Machine-learning estimates, not calculations

Task: estimate the estimated HSE result for a chlorine–hydrogen defect pair (Clᵢ–Hᵢ) in diamond cubic elemental silicon.
Answer: pairing energy (neutral pair from neutral constituents, positive = bound) 2.15 eV

Q: What does surrogate HSE give for an iron–selenium defect pair (Fe_Hf–Se_O) in m-hafnium(IV) oxide?
A: The pairing energy (Fe_Hf²⁻ + Se_O⁰ → (Fe_Hf-Se_O)²⁻, positive = bound) is 0.9 eV.

Task: estimate the ML-predicted HSE result for a fluorine–titanium defect pair (F_O–Ti_Ge) in α-quartz germanium(IV) oxide [#152].
Answer: pairing energy (F_O¹⁺ + Ti_Ge⁰ → (F_O-Ti_Ge)¹⁺, positive = bound) 0.42 eV

Q: What does ML-estimated HSE give for Ga on Si's site next to Sb on Si's site in 4H-SiC [P63mc]?
A: The pairing energy (Fermi energy at mid-gap, positive = bound) is 0.42 eV.

Task: estimate the ML-predicted HSE result for a fluorine–scandium defect pair (F_O–Sc_Ga) in beta-gallium sesquioxide [#12].
Answer: pairing energy (Fermi energy at the conduction band edge, positive = bound) 0.08 eV

Task: estimate the ML-predicted HSE result for a vacancy–lithium defect pair (V_N–Liᵢ) in wurtzite gallium mononitride [#186].
Answer: pairing energy (V_N¹⁺ + Liᵢ¹⁺ → (V_N-Liᵢ)²⁺, positive = bound) -0.19 eV

Q: What does ML-HSE give for a sodium–zinc defect pair (Na_Al–Zn_Al) in α-aluminum(III) oxide?
A: The pairing energy (Na_Al¹⁻ + Zn_Al¹⁻ → (Na_Al-Zn_Al)²⁻, positive = bound) is 0.02 eV.

Task: estimate the ML-HSE result for an aluminum–vacancy defect pair (Al_Zr–V_O) in hafnium zirconate [#7] (long-range-ordered alloy).
Answer: pairing energy (neutral pair from neutral constituents, positive = bound) 3.53 eV

Q: What does ML-predicted HSE give for Cl on As's site next to Te on As's site in zinc-blende GaAs [F-43m]?
A: The pairing energy (Cl_As⁰ + Te_As¹⁺ → (Cl_As-Te_As)¹⁺, positive = bound) is 0.3 eV.